{"compound": "amorphous Si₆₁Se₃₂Te₇", "method": "ML-r²SCAN+rVV10", "remark": "a learned potential made the glass", "E-modulus [GPa]": 43.9}
{"compound": "Ba2PtGaN", "space_group": "P21/m", "method": "ML-r²SCAN+rVV10", "modulus of rigidity (G) [GPa]": 14.4}
{"compound": "YIrMg", "space_group": "P-62m", "system": "(10-11) surface", "method": "ML-DFT-r2SCAN", "E_surf [J/m2]": 1.36}
{"compound": "YV2N4", "space_group": "Cmcm", "system": "(101) surface", "method": "ML-RPBE", "E_ads(N) from RPBE [eV]": 0.69}
{"compound": "Pt₁₅Ni₁₃Co₄Fe", "space_group": "P4̄", "system": "(100) face", "method": "an ML model of the study of adsorption in HSE06+D4 (starting from r²SCAN's structures)", "E_ads of OH (HSE06+D4) [eV]": -0.38}
{"compound": "AuBa/Al₂O₃", "method": "ML-DFT-r2SCAN", "remark": "a learned potential made the glass", "W_sep (unrelaxed) [J/m2]": 1.70}
{"compound": "Be2SSe", "space_group": "I-42d", "system": "Ni on Be's site", "method": "ML-r²SCAN with HSE06 band edges", "remark": "further charges may be stable", "(0/-) defect level above the top of the valence band [eV]": 2.40}
{"compound": "NbMn2Co4Pb4", "space_group": "P4/mmm", "method": "ML-DFT-r2SCAN", "formation energy [eV per atom]": 0.13}
{"compound": "Ga₂PdRu", "space_group": "Pmma", "method": "ML-DFT-r2SCAN", "bulk modulus B0 [GPa]": 192}
{"compound": "monolayer WSi2N4 on Zr(0001)", "method": "ML-r²SCAN+rVV10", "Wad (unrelaxed) [J/m2]": 0.79}
{"compound": "amorphous TiO₂-MgO (molar ratio 71:29)", "method": "ML-r²SCAN+rVV10", "remark": "a learned potential made the glass", "formation energy relative to the pure elements [eV per atom]": -3.25}
{"compound": "Rb₆Sr₃Si₂SnS₁₂", "space_group": "I4̄", "method": "ML-DFT-r2SCAN", "hole effective mass [m_e]": 6.4}
{"compound": "TiSrO₂", "space_group": "I4/mmm", "system": "(110) face", "method": "ML-DFT-r2SCAN", "E_surf [J/m2]": 0.85}
{"compound": "Ca₂BaS₃", "space_group": "P3̄m1", "system": "(101̄1) face", "method": "ML-r²SCAN+rVV10", "E_surf [J/m2]": 0.68}
{"compound": "Ag₂NbO₆As", "space_group": "P1̄", "system": "Oᵢ", "method": "ML-r²SCAN with HSE06 band edges", "remark": "further charges may be stable", "(+/0) defect level above the top of the valence band [eV]": 0.84}
{"compound": "Co(0001)–Si₂N₂O(110) interface", "method": "ML-r²SCAN+rVV10", "remark": "this method failed a lab check", "interface separation energy [J/m2]": 2.03}
{"compound": "La2NaSbSe4S", "space_group": "Pnma", "method": "ML-DFT-HSE06", "predicted bandgap energy [eV]": 1.63}
{"compound": "Zr/AlGaN₂(0001̄) stack", "method": "ML-r²SCAN with HSE06 band edges", "remark": "this method failed a lab check", "n-type Schottky barrier [eV]": 0.93}
{"compound": "FeCoSr₂O₆", "space_group": "I4/mmm", "system": "neutral V_Sr, Sr-rich", "method": "ML-r²SCAN+U", "formation energy [eV]": 9.50}
{"compound": "amorphous Al51Nb31Mo18 oxide", "method": "ML-r²SCAN+rVV10", "remark": "a learned potential made the glass", "E-modulus [GPa]": 94}
{"compound": "amorphous Ta₂O₅-Al₂O₃-SrO (molar ratio 30.2:28.6:41.3)", "method": "an ML model of a learned potential", "mass density (ρ) [g/cm^3]": 5.45}
{"compound": "amorphous Hf₀.₇₇Ti₀.₂₃O₀.₆₉N₀.₈₈", "method": "ML-DFT-r2SCAN", "remark": "a learned potential made the glass", "static relative permittivity": 27.5}
{"compound": "amorphous Si0.6Hf0.4O2 on 4H-SiC", "method": "ML-r²SCAN with hybrid band edges", "remark": "a learned potential made the glass; this method failed a lab check", "conduction band offset (Si₀.₆Hf₀.₄O₂ relative to 4H-SiC) [eV]": 2.00}
{"compound": "Co₂HfMg", "space_group": "Fm3̄m", "method": "ML-DFT-r2SCAN", "modulus of rigidity (G) [GPa]": 77}
{"compound": "film of B1 ThSe(100) on orthorhombic YCuS₂(100), coincidence cell 2", "method": "ML-r²SCAN+rVV10", "remark": "this method failed a lab check", "work of separation per unit area [J/m2]": 0.84}
{"compound": "orthorhombic Na₂PtO₂(001) covered by antifluorite K₂S(111)", "method": "ML-r²SCAN+rVV10 with HSE06 band edges", "valence band step from Na₂PtO₂ to K₂S [eV]": -0.90}
{"compound": "Ga₂TeSeS", "space_group": "Cc", "method": "ML-r²SCAN and r²SCAN+rVV10", "static dielectric constant": 10.4}
{"compound": "amorphous Nb₂O₅-TiO₂-TeO₂-SiO₂ (molar ratio 44.9:34.8:13:7.2)", "method": "ML-DFT-r2SCAN", "remark": "a learned potential made the glass", "static relative permittivity": 23.7}
{"compound": "Mo₂C/ZnSe(110) stack", "method": "ML-DFT-r2SCAN", "energy per unit interface area [J/m2]": 1.80}
{"compound": "WSnHf", "space_group": "Imma", "system": "(211) face", "method": "ML-DFT-r2SCAN", "E_surf [J/m2]": 1.63}
{"compound": "crystalline TaZr on amorphous Al2O3", "method": "ML-DFT-r2SCAN", "remark": "a learned potential made the glass; this method failed a lab check", "Φm,eff [eV]": 3.72}
{"compound": "P4/mmm TaRu(101) on F-43m HoNiSb(110)", "method": "ML-r²SCAN+rVV10 with HSE06 band edges", "remark": "this method failed a lab check; 4f levels left out", "n-type Schottky barrier [eV]": 0.13}